Rough figures, taken from calculations and perturbed at random

At the approximate HSE level, the sulfur–gallium complex (SAs–GaAs) in gallium(III) arsenide shows a binding energy of the complex (energy cost of separating the pair) for Ga_As (q = -2) + S_As (q = +1) -> (Ga_As–S_As) (q = -1) of 0.4 eV.
According to approximate HSE, Au on Si's site next to interstitial O in diamond cubic Si [Fd-3m] has a (+/0) defect level above the top of the valence band of 0.05 eV.
According to approximate HSE, the hydrogen–germanium complex (H_i–Ge_Si) in β-silicon nitride (remark: some electrons of Ge_Si–H_i(-3) may be the host's own) has a binding energy of the complex (energy cost of separating the pair) for Ge_Si (q = -2) + H_i (q = -1) -> (Ge_Si–H_i) (q = -3) of -0.41 eV.
According to approximate HSE, the copper–calcium complex (Cu_i–Ca_Hf) in monoclinic hafnium dioxide [P21/c, no. 14] has a binding energy of the complex (energy cost of separating the pair) for Ca_Hf (q = -2) + Cu_i (q = -1) -> (Ca_Hf–Cu_i) (q = -3) of 0.07 eV.
According to approximate r²SCAN, Si migration by the vacancy mechanism in CaF2 [Fm-3m] (fluorite-type, on Ca's site, paired with a vacancy of Ca, charge 0) has a migration barrier in all three dimensions of 1.84 eV.
According to approximate HSE, Al on Si's site next to Al on Si's site in 4H-SiC [P63mc] has a (−/2−) defect level above the top of the valence band of 0.55 eV.
According to approximate HSE, the oxygen–chlorine complex (OS–ClS) in molybdenite (molybdenum(IV) sulfide) [P63/mmc, no. 194] has a binding energy of the complex (energy cost of separating the pair) for Fermi energy at mid-gap of 0.14 eV.
At the approximate HSE level, the vacancy–molybdenum complex (VIn–MoIn) in bixbyite indium sesquioxide [Ia-3, no. 206] (remark: at or just beyond a band edge in HSE06) shows a (0/−) defect level above the top of the valence band of 2.24 eV.
According to approximate HSE, the tungsten–aluminum complex (WHf–AlZr) in ordered Hf0.5Zr0.5O2 [Pc, no. 7] (an ordered alloy) has a binding energy of the complex (energy cost of separating the pair) for Al_Zr (q = -1) + W_Hf (q = -2) -> (Al_Zr–W_Hf) (q = -3) of 0.44 eV.
At the approximate HSE level, the hydrogen–lithium complex (H_i–Li_Al) in aluminum nitride shows a (+/0) defect level above the top of the valence band of 0.78 eV.
According to approximate HSE, Li on Zn's site next to a vacancy of In in InGaZnO4 [P2/m] (an ordered alloy) (remark: Li_Zn–v_In can rearrange into a lower defect) has a binding energy of the complex (energy cost of separating the pair) for Li_Zn (q = -1) + Vac_In (q = -2) -> (Li_Zn–Vac_In) (q = -3) of -0.22 eV.
At the approximate HSE level, the vacancy–fluorine complex (VAl–FO) in rhombohedral lanthanum aluminum oxide (remark: the host may rearrange around F_O–v_Al(+2); the host may rearrange around F_O–v_Al(+1)) shows a (2+/+) defect level above the top of the valence band of 0.25 eV.
At the approximate HSE level, the zirconium–carbon complex (ZrSi–CO) in low quartz (silicon dioxide) shows a binding energy of the complex (energy cost of separating the pair) for C_O (q = 0) + Zr_Si (q = 0) -> (C_O–Zr_Si) (q = 0) of -0.67 eV.
According to approximate HSE, Hf on Ga's site next to Zr on Ga's site in β-Ga2O3 [C2/m] has a binding energy of the complex (energy cost of separating the pair) for Hf_Ga (q = +1) + Zr_Ga (q = +1) -> (Hf_Ga–Zr_Ga) (q = +2) of -0.09 eV.
At the approximate HSE level, the hydrogen–nitrogen complex (H_i–N_O) in sapphire (aluminium oxide) shows a (2+/+) defect level above the top of the valence band of 1.45 eV.
At the approximate HSE level, carbon substituting for nitrogen (CN) in gallium(III) nitride shows a (+/0) defect level below the bottom of the conduction band of 2.73 eV.
According to approximate HSE, the vacancy–potassium complex (VO–KSn) in alpha-stannous oxide has a binding energy of the complex (energy cost of separating the pair) for Fermi energy at the valence band edge of 0.73 eV.
At the approximate HSE level, the oxygen–beryllium complex (OC–BeC) in cubic diamond (carbon) shows a binding energy of the complex (energy cost of separating the pair) for neutral pair from neutral constituents of 5.89 eV.
According to approximate HSE, P on Si's site next to Y on Hf's site in HfSiO4 [I41/amd] (remark: some electrons of P_Si–Y_Hf(-4) may be the host's own; P_Si–Y_Hf(-4) may not be converged) has a (2−/4−) defect level above the top of the valence band of 6.44 eV.
At the approximate r²SCAN level, Vac_O-mediated Cl_O diffusion in germanium oxide [P3121, no. 152] (α-quartz, charge state +3) (remark: The guest and the vacancy have formal charges of one sign, so they may repel, and be kept together only by the definition) shows an E_mig along [0 0 1] of 2.68 eV.
According to approximate HSE, the bismuth–arsenic complex (BiGe–AsGe) in germanium has a (2+/0) defect level above the top of the valence band of 0.29 eV.
According to approximate HSE, the carbon–boron complex (CN–BN) in hexagonal boron nitride has a (−/2−) defect level above the top of the valence band of 4.08 eV.
According to approximate HSE, the zirconium–fluorine complex (ZrSc–FO) in cubic scandium(III) oxide [Ia-3, no. 206] has a binding energy of the complex (energy cost of separating the pair) for Fermi energy at mid-gap of -0.51 eV.
At the approximate r²SCAN level, Au migration by the interstitial mechanism in LiTaO3 [R3c] (rhombohedral, charge +1) (remark: The r2SCAN search in 80 sites also met a path whose top is at only about 1.3 eV) shows an E_mig within the (0 0 1) plane of 1.72 eV.